ML estimates (not simulated directly).

ML-DFT (r2SCAN) run on VZn3–In2AsP(001) interface finished: interfacial energy γ = 0.72 J/m²
ML-r²SCAN with HSE06 band edges run on MnTiSnO6 in P4_2nm, native Ti interstitial, at the chemical potential limit most favorable to the defect (remark: further charges may be stable) finished: ΔH_f (E_F = E_VBM + E_g/2) = 0.39 eV
an ML model of a dielectric-dependent hybrid+SOC run on β-In0.5Al1.5O3/β-AlGa0.5In0.5O3 on β-Al1.25In0.25Ga0.5O3(−201) (remark: this method failed a lab check) finished: conduction band lineup (second layer measured from the first layer) = -0.71 eV
ML-r²SCAN+rVV10 run on Ba3SeS2 in P-3m1 finished: modulus of rigidity (G) = 25.9 GPa
ML-HSE06 with spin-orbit coupling where it matters, averaged at 300 K, over all directions run on Zn2BeTe3 in Imm2 finished: ⟨m_h*⟩ (HSE06) = 0.40 m_0
ML-r²SCAN+U run on CoCr2O4 in Fd-3m, (110) surface plane, from the bulk band edges finished: ionization potential = 5.59 eV
ML-r²SCAN with HSE06 band edges run on Sc5Si3–Si(111) interface, with interfacial H (remark: this method failed a lab check) finished: Schottky barrier Φ_n = 0.19 eV
an ML model of a dielectric-dependent hybrid+SOC run on KNbO3/La0.5Bi0.5Al0.25Sc0.75O3 on Ba0.5Pb0.5Zr0.5Ge0.5O3(001) (remark: this method failed a lab check) finished: conduction band lineup (second layer measured from the first layer) = 1.52 eV